At the ML-r2SCAN+rVV10 level, tetragonal AgInSe₂ (110) grown on cubic Ge (100) (remark: this method failed a lab check) shows a work of separation of 1.2 J/m².
At the ML-r2SCAN+rVV10 level, cubic ScS (100) grown on rhombohedral RbLaS₂ (101̄4) (remark: this method failed a lab check) shows a work of separation of 0.6 J/m².